# Surrogate-model predictions for possibly hypothetical materials (not calculations)

ML-r2SCAN predicts that Y4Pt3Al (space group P4/mmm) has a lowest plasma frequency of 3.8 eV.

ML-r2SCAN predicts that YZr3Al3Cu3 (space group R3) has a lowest plasma frequency of 1.7 eV.

ML-r2SCAN predicts that Al2MnIn (space group P4/mmm) has a lowest plasma frequency of 4.7 eV.

ML-r2SCAN gives Nb12Co9Si3Ni8 (space group P4/mmm) a lowest plasma frequency of 1.4 eV.

ML-r2SCAN predicts that Ca5Cu (space group Pmma) has a lowest plasma frequency of 2.6 eV.

ML-r2SCAN+U gives EuPuF6 (space group R-3m) a lowest plasma frequency of 0.2 eV.

ML-r2SCAN gives ScBe2Zn4Ge4 (space group P-1) a lowest plasma frequency of 2.6 eV.

ML-r2SCAN predicts that Ti4Au3Zn2 (space group C2/m) has a lowest plasma frequency of 1.9 eV.